Calculated results with some random noise added

| compound | symmetry | case | functional | charge transition level (+3/+1) below the conduction band minimum [eV] |
|---|---|---|---|---|
| bixbyite In2O3 | Ia-3 | nearest-neighbor pair of an extra, interstitial oxygen atom and tungsten in place of one indium atom | approximate HSE06 | 1.44 |